These calculated values have been blurred a little, so none is exact

α-quartz SiO$_{2}$ (No. 154), complex formed by substitutional carbon on the oxygen site and substitutional nitrogen on the oxygen site by approximate HSE06 (remark: C_O–N_O(+3) may not be converged; the host may rearrange around C_O–N_O(+3)) → binding energy E$_{b}$ ((C$_\text{O}$-N$_\text{O}$)$^{3+}$ formed from C$_\text{O}^{2+}$ + N$_\text{O}^{+}$, > 0 is attractive) 3.2 eV
monoclinic HfO2 (P21/c), F on O's site next to Lu on Hf's site by approximate HSE06 → binding energy E$_{b}$ ((F$_\text{O}$-Lu$_\text{Hf}$)$^{-}$ formed from F$_\text{O}^{0}$ + Lu$_\text{Hf}^{-}$, > 0 is attractive) 0.38 eV
monoclinic HfZrO$_{4}$ (No. 7), complex formed by substitutional yttrium on the hafnium site and substitutional yttrium on the zirconium site, ordered mixed crystal by approximate HSE06 (remark: the host may rearrange around Y_Hf–Y_Zr(+2); the host may rearrange around Y_Hf(+1); the host may rearrange around Y_Zr(+1)) → binding energy E$_{b}$ ((Y$_\text{Hf}$-Y$_\text{Zr}$)$^{2+}$ formed from Y$_\text{Hf}^{+}$ + Y$_\text{Zr}^{+}$, > 0 is attractive) 0.32 eV
4H-SiC, complex formed by substitutional boron on the carbon site and substitutional chlorine on the carbon site by approximate HSE06 → binding energy E$_{b}$ ((B$_\text{C}$-Cl$_\text{C}$)$^{-}$ formed from B$_\text{C}^{-}$ + Cl$_\text{C}^{0}$, > 0 is attractive) 0.38 eV
Si, complex formed by gallium on a lattice site and platinum on a lattice site by approximate HSE06 → binding energy E$_{b}$ ((Ga$_\text{Si}$-Pt$_\text{Si}$)$^{-}$ formed from Ga$_\text{Si}^{-}$ + Pt$_\text{Si}^{0}$, > 0 is attractive) 0.5 eV
GaN, complex formed by substitutional indium on the gallium site and substitutional manganese on the gallium site by approximate HSE06 → binding energy E$_{b}$ (neutral pair from neutral constituents, > 0 is attractive) -0.19 eV
beta-Ga2O3 (C2/m), C on O's site next to Fe on Ga's site by approximate HSE06 → binding energy E$_{b}$ ((C$_\text{O}$-Fe$_\text{Ga}$)$^{-}$ formed from C$_\text{O}^{-}$ + Fe$_\text{Ga}^{0}$, > 0 is attractive) 0.2 eV
corundum (Al$_{2}$O$_{3}$), complex formed by substitutional calcium on the aluminum site and a vacant oxygen site by approximate HSE06 → binding energy E$_{b}$ (E$_{F}$ at the VBM, > 0 is attractive) 0.9 eV